formula & method & free energy of segregation to grain boundaries [eV] \\
\hline
Au in Ni at 550 K & ML-r2SCAN & -0.6 \\